Surrogate-model predictions

CaIr2P2 (10-10) [P3221] covered by NbSi2 (10-10) [P6222] by surrogate r2SCAN+rVV10 (remark: this method failed a lab check: work of separation) -> work of separation 2.61 J m-2
CsCl (110) [Pm-3m] covered by Sr2Nb2O7 (010) [Cmc21] by surrogate r2SCAN+rVV10 -> work of separation 0.74 J m-2